# Predictions of a model fitted to DFT for possibly hypothetical materials

* SrF2 (110) deposited on YAlO3 (001): ML-r2SCAN+rVV10 with HSE06 band edges hole barrier from SrF2 into YAlO3 -3.22 eV
* MgF2 (100) deposited on SiO2 (101) (P4_12_12): ML-r2SCAN+rVV10 with HSE06 band edges hole barrier from MgF2 into SiO2 -1.83 eV
* hexagonal CdSe (11-20) deposited on HgF2 (111): ML-r2SCAN+rVV10 with HSE06 band edges hole barrier from CdSe into HgF2 2.15 eV
* BaF2 (111) deposited on orthorhombic InGaSb2 (010) [wurtzite (10-10)]: ML-r2SCAN+rVV10 with HSE06 band edges hole barrier from BaF2 into InGaSb2 -5.71 eV